Surrogate-model predictions

ML-HSE06 run on 3C-SiC, -2 state of the O interstitial finished: kinetic barrier to long-range diffusion = 2.89 eV
ML-predicted HSE06 run on HfO2 [Pca21], I on O's site next to N on O's site finished: binding energy associated with I_O(+1) + N_O(+3) → I_O–N_O(+4) = 0.44 eV
ML-estimated HSE06 run on wurtzite GaN [P63mc], Nb on Ga's site next to a vacancy of N finished: binding energy (positive if they attract) (Fermi level at the valence band's top) = -1.72 eV